Estimates, from a fitted model

For each compound: ML-estimated work function Φ [eV]; ML-estimated bulk modulus B [GPa]; ML-estimated Debye temperature Θ_D [K]
P6₃/mmc Dy₀.₉₆Tm₀.₀₄ = 3.2, 41.6, 182
WS = 5.1, 120, 273
Cs₆Sn₃Bi₂Cl₂₄ = 5.0, 12.5, 137
Y₀.₈Sr₀.₂B₆ = 4.2, 167, 742
Nb2SiSe4 = 4.6, 70, 268
Nd₀.₀₃Ce₀.₉₇B₆.₂ = 2.6, 174, 675
Sc₆HgS₁₀ = 4.7, 80, 323
Cd₁₂Ag₄Sn₂Ge₃Se₂₄ = 5.4, 41.9, 184
FeSe₀.₁S₀.₉ = 5.1, 64, 306
Mo₃Ir₉S₂₂ = 5.3, 125, 335
Te₂As₂S = 5.1, 37.9, 206
P3Rh7 = 4.9, 228, 374
Ni₆La = 4.0, 137, 364
GePt2 = 5.1, 198, 236
CuB(FS₃)₂ = 5.5, 17.3, 227
La0.1Sr0.9B6 = 2.9, 163, 804